Machine-learning estimates, not calculations

Calculations on the interstitial Ga atom with charge +3 in rhombohedral LiTaO3 with ML-estimated r2SCAN yield a diffusion barrier of 1.93 eV.
Calculations on interstitial Sc diffusion in GaN [P63mc] (wurtzite, charge +1) with ML-estimated HSE06 yield a migration energy of 1.9 eV.
Calculations on P(i), q = +1 in WS2 [P63/mmc] (bulk 2H) with estimated r2SCAN yield a diffusion barrier of 0.87 eV.
With surrogate r2SCAN, we obtain for the Cr interstitial in the 0 charge state in BAs (zinc-blende) a kinetic barrier to long-range diffusion of 2.39 eV.
With ML-r2SCAN, we obtain for mobile interstitial C carrying total charge 0 in ZnO [P63mc] (wurtzite) a hopping barrier for long-range diffusion of 1.42 eV.
With ML-predicted r2SCAN, we obtain for Ru atom at an interstitial site [0] in HfSiO4 [I41/amd] (zircon-type) an energy barrier for diffusion (excluding formation) of 1.03 eV.
With ML-predicted HSE06, we obtain for Te migration by the interstitial mechanism in La2O3 [P-3m1] (hexagonal, charge -2) a migration barrier of 0.97 eV.
With ML-estimated r2SCAN, we obtain for Co on the C site paired with a C vacancy [0] in SiC (4H) a migration energy of 4.14 eV.